cubic Ca₆TiO₈ in Fm3̄m, no. 225 | ML-r²SCAN+U | modulus of rigidity: 78 GPa
tetragonal Lu₂ZrO₅ in I4̄m2, no. 119 | ML-r2SCAN meta-GGA | B_0: 154 GPa